Machine-learning estimates, not calculations

compound	functional	remark	work of separation W_sep [J/m2]
Fe(110)/TaGe2(10-11)	ML-predicted r2SCAN+rVV10	-	3.53
NbO(110)/NbSi2(0001)	ML-predicted r2SCAN+rVV10	-	2.55
Ba2MgWO6(111)/Al5C3N(0001)	ML-predicted r2SCAN+rVV10	-	1.2
Ta(110)/KTaO3(110)	ML-predicted r2SCAN+rVV10	this method failed a lab check: work of separation	2
Zr3Al3C5(0001)/Pd4S(100)	ML-predicted r2SCAN+rVV10	-	3.95
Ti5Si3(10-10)/InGaAs2(100) [zincblende (110)]	ML-predicted r2SCAN+rVV10	this method failed a lab check: work of separation	2.49
PtSn(10-10)/SrSnO3(001)	ML-predicted r2SCAN+rVV10	this method failed a lab check: work of separation	1.33
YCu5(10-10)/BaGeF6(11-20)	ML-predicted r2SCAN+rVV10	this method failed a lab check: work of separation	0.73
Cu(100)/Pd3Sn(100)	ML-predicted r2SCAN+rVV10	-	3.63
Si2CN4(100)/Rb2O(111)	ML-predicted r2SCAN+rVV10	-	0.53
NbIr(100)/Mg(10-11)	ML-predicted r2SCAN+rVV10	-	3.63
Sr3Ti2O7(001)/Pr2O2S(01-11)	ML-predicted r2SCAN+rVV10	-	0.96
LaMg3(100)/Cr3C(011)	ML-predicted r2SCAN+rVV10	-	2.96
Cr2AlC(0001)/YSi(001)	ML-predicted r2SCAN+rVV10	-	3.16
Ti2AlN(0001)/Hf3AlN(001)	ML-predicted r2SCAN+rVV10	-	3.94
TiSi(110)/TiB2(10-12)	ML-predicted r2SCAN+rVV10	-	3.19